Machine-learning estimates, not calculations

Crystal  Theory  Remark  Work of separation [J/m²]
film of Cu (110) (Fm-3m) on SrF$_2$ (110) (Fm-3m)  surrogate r2SCAN+rVV10  this method failed a lab check: work of separation  0.52
film of LaCd (111) (Pm-3m) on SrCl$_2$ (111) (Fm-3m)  surrogate r2SCAN+rVV10  this method failed a lab check: work of separation  0.38
film of MgO (100) (Fm-3m) on KZnF$_3$ (110) (Pm-3m)  surrogate r2SCAN+rVV10  -  0.65
Fd-3m ZnAl2S4(111) on Pnma Ca2GeO4(101)  surrogate r2SCAN+rVV10  -  1.95
film of TiSe$_2$ (0001) (P-3m1) on Pt$_3$Si (110) (C2/m)  surrogate r2SCAN+rVV10  -  1.05
Pm-3n V3Si(110) on P-3m1 Er2O2Se(0001)  surrogate r2SCAN+rVV10  this method failed a lab check: work of separation  2.47
film of ThTe (111) (Pm-3m) on Ni$_3$N (0001) (P6$_3$22)  surrogate r2SCAN+rVV10  -  3.97
film of BiSe$_2$ (100) (C2/m) on GeTe (11-20) (R3m)  surrogate r2SCAN+rVV10  -  0.86
film of YPt$_2$ (100) (Fd-3m) on ZnO (11-20) (P6$_3$mc)  surrogate r2SCAN+rVV10  this method failed a lab check: work of separation  2.56
film of Bi$_2$Se$_3$O$_{10}$ (100) (C2/c) on Bi$_2$GeO$_5$ (100) (Cmc2$_1$)  surrogate r2SCAN+rVV10  -  0.67
P212121 BaSiO3(001) on Pnma TaVO5(101)  surrogate r2SCAN+rVV10  -  0.44
film of W (100) (Im-3m) on LaP (100) (Fm-3m)  surrogate r2SCAN+rVV10  this method failed a lab check: work of separation  2.74
I4/m Nb21S8(100) on Pmc21 AlInN2(010) [wurtzite (10-10)]  surrogate r2SCAN+rVV10  this method failed a lab check: work of separation  3.11
P63mc MgTe(11-20) on I4/mmm KrF2(101)  surrogate r2SCAN+rVV10  -  3.71
film of ZrPtGe (001) (Pnma) on CoAl (110) (Pm-3m)  surrogate r2SCAN+rVV10  -  3.47
film of Pd$_3$B (001) (Pnma) on Rh$_2$P (110) (Fm-3m)  surrogate r2SCAN+rVV10  -  3.11